Values estimated by a neural network for known or invented materials (not first-principles results):

[ML-HSE] Ca2Mg4AsP3 [P-3m1]: predicted band gap Eg = 1.91 eV